Estimated by a model fitted to DFT

orthorhombic BaBr2 (101) with a hexagonal Tc (10-11) overlayer by ML-estimated r2SCAN+rVV10 (remark: this method failed a lab check: work of separation) -> work of separation 0.9 J/m²